Machine-learning estimates, not calculations

Compound, Symmetry, System, Theory, Result
SnO, P4/nmm, "Lu atom at an interstitial site carrying total charge +3, tetragonal", ML-predicted HSE06, rate-limiting migration barrier 1.11 eV
α-quartz SiO2, -, Se on O's site next to Zn on Si's site, ML-HSE06, binding energy (positive if they attract) (Se_O(+1) + Zn_Si(0) → Se_O–Zn_Si(+1)) 4.71 eV